Within ML-HSE06 + spin-orbit coupling, In0.375Ga0.625As0.375Sb0.625/Al0.6875Ga0.3125Sb on InAs(001) (remark: this method failed a lab check) is found to have a conduction band offset E$_c$(second layer) − E$_c$(first layer) of 0.87 eV.
the indium phosphide/Hg$_{0.375}$Zn$_{0.125}$Mg$_{0.5}$Se$_{0.5625}$Te$_{0.4375}$ heterojunction on InAs(001) was studied in ML-HSE06 + spin-orbit coupling (remark: this method failed a lab check), where its conduction band offset E$_c$(second layer) − E$_c$(first layer) equals 0.14 eV.
Within ML-HSE06 + spin-orbit coupling, the In$_{0.375}$Ga$_{0.625}$As$_{0.8125}$Sb$_{0.1875}$/In$_{0.875}$Al$_{0.125}$P heterojunction on GaAs(001) (remark: this method failed a lab check) is found to have a conduction band offset E$_c$(second layer) − E$_c$(first layer) of 0.31 eV.
Within ML-HSE06 + spin-orbit coupling, the In$_{0.3125}$Ga$_{0.6875}$As/magnesium selenide heterojunction on MgSe(001) (remark: this method failed a lab check) is found to have a conduction band offset E$_c$(second layer) − E$_c$(first layer) of 1.00 eV.
the In$_{0.0625}$Al$_{0.9375}$N/zinc oxide heterojunction on Al$_{0.5}$Ga$_{0.5}$N(10$\bar{1}$0) was studied in ML-HSE06 + spin-orbit coupling (remark: this method failed a lab check), where its conduction band offset E$_c$(second layer) − E$_c$(first layer) equals -1.21 eV.
the aluminum arsenide/GaAs$_{0.4375}$Sb$_{0.5625}$ heterojunction on InP(001) was studied in ML-HSE06 + spin-orbit coupling (remark: this method failed a lab check), where its conduction band offset E$_c$(second layer) − E$_c$(first layer) equals -0.05 eV.
In0.5Al0.5As0.8125P0.1875/Zn0.4375Cd0.5625S0.6875Te0.3125 on InP(110) was studied in ML-HSE06 + spin-orbit coupling (remark: this method failed a lab check), where its conduction band offset E$_c$(second layer) − E$_c$(first layer) equals -0.32 eV.
Within ML-HSE06 + spin-orbit coupling, the Hg$_{0.1875}$Zn$_{0.5}$Mg$_{0.3125}$S$_{0.25}$Te$_{0.75}$/InP$_{0.5625}$Sb$_{0.4375}$ heterojunction on GaSb(110) (remark: this method failed a lab check) is found to have a conduction band offset E$_c$(second layer) − E$_c$(first layer) of -0.44 eV.
the Cd$_{0.875}$Mg$_{0.125}$Te/Zn$_{0.25}$Mg$_{0.75}$Te heterojunction on CdTe(001) was studied in ML-HSE06 + spin-orbit coupling (remark: this method failed a lab check), where its conduction band offset E$_c$(second layer) − E$_c$(first layer) equals 0.68 eV.
the In$_{0.0625}$Al$_{0.3125}$Ga$_{0.625}$N/gallium nitride heterojunction on GaN(0001) was studied in ML-HSE06 + spin-orbit coupling (remark: this method failed a lab check), where its conduction band offset E$_c$(second layer) − E$_c$(first layer) equals -0.16 eV.
the Mg$_{0.25}$Zn$_{0.75}$O/aluminum nitride heterojunction on ZnO(10$\bar{1}$0) was studied in ML-HSE06 + spin-orbit coupling (remark: this method failed a lab check), where its conduction band offset E$_c$(second layer) − E$_c$(first layer) equals 1.20 eV.
Within ML-HSE06 + spin-orbit coupling, the silicon/Si$_{0.59375}$Ge$_{0.40625}$ heterojunction on Ge(110) (remark: this method failed a lab check) is found to have a conduction band offset E$_c$(second layer) − E$_c$(first layer) of 0.24 eV.
Within ML-HSE06 + spin-orbit coupling, the indium arsenide/In$_{0.6875}$Ga$_{0.3125}$As$_{0.5}$P$_{0.5}$ heterojunction on InP(001) (remark: this method failed a lab check) is found to have a conduction band offset E$_c$(second layer) − E$_c$(first layer) of 0.32 eV.
In0.25Al0.75N/In0.0625Al0.375Ga0.5625N on AlN(0001) was studied in ML-HSE06 + spin-orbit coupling (remark: this method failed a lab check), where its conduction band offset E$_c$(second layer) − E$_c$(first layer) equals 0.25 eV.
In0.125Al0.3125Ga0.5625N/Mg0.375Zn0.625O on GaN(10−10) was studied in ML-HSE06 + spin-orbit coupling (remark: this method failed a lab check), where its conduction band offset E$_c$(second layer) − E$_c$(first layer) equals 0.14 eV.
the In$_{0.25}$Al$_{0.75}$P/In$_{0.3125}$Al$_{0.6875}$As$_{0.875}$P$_{0.125}$ heterojunction on In$_{0.25}$Al$_{0.75}$As(001) was studied in ML-HSE06 + spin-orbit coupling (remark: this method failed a lab check), where its conduction band offset E$_c$(second layer) − E$_c$(first layer) equals 0.41 eV.